Provenance: each value below was estimated by a machine-learned model emulating the named method, and none was calculated or measured. Some random noise has been added.

Our surrogate r2SCAN estimate of the relaxed work of adhesion for an interface holding 0.60 ML of Cl between Fe(110) and α-MoB-type MoB(112) (remark: not checked against measurements) is 0.2 J/m2.
Surrogate r2SCAN | an overlayer of Pd(111) on WC-ended W2C(110) (ζ-Fe2N structure) with S at an areal density of 6.7 nm^-2 at the buried interface (remark: not checked against measurements) | relaxed adhesion energy (work per area to split the interface, minimized over which surface keeps the impurity) | about 1.6 J/m²
According to surrogate r2SCAN+rVV10, the relaxed separation work (lower of the values for leaving the impurity on the film or on the substrate) for Re(0001) in contact with wurtzite-type AlN(11-20) across an interface containing H impurities at 6.2e14 cm⁻² (remark: this method failed its lab check) equals about 1.9 J/m².
The surrogate r2SCAN+rVV10 number for the relaxed work of separation (cost per unit area of detaching the film, with the impurity on the more favourable face) of B-type pentoxide-type Nb2O5(111) coated with Sn(100), with Mg at 0.80 monolayer coverage at the boundary (remark: this method failed a lab check: a work of adhesion's change between two substrates) is 1.71 J/m2.
[surrogate r2SCAN+rVV10] The work of separation (relaxed, with the impurity staying on whichever surface gives the lower energy) for the Ag(111)/TiN(001) (rock salt structure) interface with 0.43 ML of Mg (remark: this method has passed no lab check, and failed one on pairs that react) is about 1.8 J/m².
The surrogate r2SCAN+rVV10 prediction for the relaxed separation work (lower of the values for leaving the impurity on the film or on the substrate) of Tl(0001) on B-ended aluminium diboride-type TaB2(0001) with 1.2e15 Cl atoms per square centimetre where the two meet (remark: this method has passed no lab check, and failed one on pairs that react) is about 0.44 J/m².
Surrogate r2SCAN | the TiN(001)-on-NiSi2(110) (fluorite structure) interface carrying 9.8 atoms/nm² of S (remark: not checked against measurements) | relaxed work of separation | 0.80 J/m²
If you need the relaxed work of separation for an overlayer of Al(111) on CrB-type VB(101) with N at 5.2 atoms per nm² at the buried interface (remark: this method has passed no lab check, and failed one on pairs that react), surrogate r2SCAN+rVV10 gives 2.4 J/m².
For the Ba(110)/rock salt-type TiC(110) interface after the addition of Si at a dose of 7.6e14 cm^-2 (remark: this method has passed no lab check, and failed one on pairs that react), the separation energy per unit area (after relaxation, impurity kept on the side that minimizes the energy) expected from surrogate r2SCAN+rVV10 is about 1.84 J/m².
System: Cu(111) bonded to Mo2N(001) (anti-anatase structure) with F at 3.7 atoms per nm² in between (remark: this method has passed no lab check, and failed one on pairs that react); functional: surrogate r2SCAN+rVV10; work of separation (relaxed separated slabs minus the joined interface, per unit area, with the impurity on its preferred side): 1.4 J/m².
Surrogate r2SCAN+rVV10 | the Ag(001)/Sr-ended SrHfO3(010) (orthorhombic perovskite structure) stack with a sheet density of 1.2e15 Zr atoms per cm² between the layers (remark: this method failed a lab check: a work of adhesion's change between two substrates) | relaxed work of separation (cost per unit area of detaching the film, with the impurity on the more favourable face) | 2.56 J/m2
Next is B-ended aluminium diboride-type VB2(0001) coated with Al(111), with 0.11 ML of Zr at the boundary (remark: not checked against measurements), where surrogate r2SCAN puts the impurity-modified work of separation at about 2.1 J/m².
